Machine-learning estimates, not calculations

ML-HSE06 gives a vacancy of Si next to interstitial Li in 3C-SiC (F-43m) (remark: shallow levels aren't counted) a transition level below conduction band (+1/0) of 1.84 eV.